{"formula": "amorphous Si34H25Cu31C10 at 2.279 g/cm³", "xc": "ML-DFT-r2SCAN", "remark": "a learned potential made the glass", "low-frequency dielectric constant": 15.0}
{"formula": "SiSb glass (atomic ratio Si:Sb = 18:82)", "xc": "ML-DFT-r2SCAN", "remark": "a learned potential made the glass", "low-frequency dielectric constant": 27.7}
{"formula": "amorphous Hf41As35Zn24 oxide", "xc": "ML-DFT-r2SCAN", "remark": "a learned potential made the glass", "low-frequency dielectric constant": 13.6}
{"formula": "Si–Li–Mg–O–N glass (30.6 at.% Si, 6.4 at.% Li, 5.5 at.% Mg, 32.8 at.% O and 24.7 at.% N)", "xc": "ML-DFT-r2SCAN", "remark": "a learned potential made the glass", "low-frequency dielectric constant": 7.26}
{"formula": "SiC0.22 glass (2.512 g/cc)", "xc": "ML-DFT-r2SCAN", "remark": "a learned potential made the glass", "low-frequency dielectric constant": 18.4}
{"formula": "Si–Ti–Al–O glass (19.6 at.% Si, 11.5 at.% Ti, 2.7 at.% Al and 66.2 at.% O)", "xc": "ML-DFT-r2SCAN", "remark": "a learned potential made the glass", "low-frequency dielectric constant": 7.12}
{"formula": "SiAsTeSe glass (atomic ratio Si:As:Te:Se = 13:22:45:20)", "xc": "ML-DFT-r2SCAN", "remark": "a learned potential made the glass", "low-frequency dielectric constant": 14.9}
{"formula": "Y–Al–La–W–O–N glass (14 at.% Y, 12.9 at.% Al, 9.4 at.% La, 2.7 at.% W, 58 at.% O and 3.1 at.% N)", "xc": "ML-DFT-r2SCAN", "remark": "a learned potential made the glass", "low-frequency dielectric constant": 17.3}
{"formula": "Al–Y–Zr–O glass (22.3 at.% Al, 12.5 at.% Y, 4.3 at.% Zr and 60.9 at.% O)", "xc": "ML-DFT-r2SCAN", "remark": "a learned potential made the glass", "low-frequency dielectric constant": 13.5}
{"formula": "Al–In–Si–B–O glass (22.1 at.% Al, 7 at.% In, 5.8 at.% Si, 3.9 at.% B and 61.2 at.% O)", "xc": "ML-DFT-r2SCAN", "remark": "a learned potential made the glass", "low-frequency dielectric constant": 8.5}
{"formula": "Sn–Mg–Ga–O glass (28.6 at.% Sn, 4.9 at.% Mg, 1.8 at.% Ga and 64.7 at.% O)", "xc": "ML-DFT-r2SCAN", "remark": "a learned potential made the glass", "low-frequency dielectric constant": 14.1}
{"formula": "amorphous Si43Ta23Ge21Nb13 oxide", "xc": "ML-DFT-r2SCAN", "remark": "a learned potential made the glass", "low-frequency dielectric constant": 7.7}